ML estimates for materials that may not exist (not first-principles results):

At the ML-r2SCAN+rVV10 with HSE06 band edges level, the hexagonal WN(0001)/tetragonal InGaP2(100) [zincblende (110)] interface, lattice match 2 (remark: this method failed a lab check) shows an electron barrier of 0.59 eV. According to ML-r2SCAN meta-GGA, CaRh2P4O14 (space group P-1) has a formation energy of -2.14 eV per atom. According to ML-r2SCAN+rVV10, cubic PrN(100) covered by cubic Xe(111) (remark: this method failed a lab check) has a work of separation of 0.18 J/m². According to ML-r2SCAN on a learned potential's paths, barium vacancy (V_Ba) diffusion in Sn7ZrBa8O24 (space group I4mm) (ion charge: 2, path: the easiest) has a migration barrier of 4.26 eV.